Estimates, from a fitted model

ML-estimated band gap [electronvolts]
Cs2Se0.92S0.08Cl6 = 2.78
orthorhombic Na<sub>2.7</sub>Li<sub>0.3</sub>AlP<sub>2</sub> (Ibam) = 2.02
Li<sub>1.94</sub>Na<sub>0.06</sub>O = 7.00
Mg<sub>0.9</sub>Zn<sub>0.1</sub>H<sub>4</sub>N<sub>2</sub> = 4.46
ZnGaBr4 = 4.27
Ba<sub>1.03</sub>Sr<sub>0.97</sub>ZnWO<sub>6</sub> = 3.58
FeIO = 1.83
Al<sub>1.9</sub>Cu<sub>0.1</sub>S<sub>2.9</sub> = 3.24
As2Se2.7S0.3 = 1.84
CsTi<sub>0.89</sub>W<sub>1.11</sub>O<sub>6</sub> = 3.20
cubic Rb<sub>0.96</sub>K<sub>0.04</sub>F (Fm-3m) = 10.03
KAgN<sub>2</sub>O<sub>4</sub> = 3.01
POF = 6.62
H5GeCBr3N2 = 2.98
K0.75Cs1.25Hg3Sn2S8 = 2.50
Sr<sub>2</sub>AuS<sub>5</sub> = 1.83
In<sub>0.46</sub>Ga<sub>0.54</sub>As = 0.78
Ge<sub>0.77</sub>Pb<sub>0.23</sub>Se = 0.92
Cc Na2Al2SiSe6 = 3.31
Cs2AgBiBr4.2Cl1.8 = 2.39
Ag<sub>3</sub>CaMnN<sub>3</sub> = 0.79
B0.9Ga0.1N = 5.29
orthorhombic Ag<sub>0.98</sub>Mg<sub>0.02</sub>F<sub>2</sub> (Pbca) = 2.06
Rb<sub>5</sub>InP<sub>4</sub>Se<sub>12</sub> = 2.22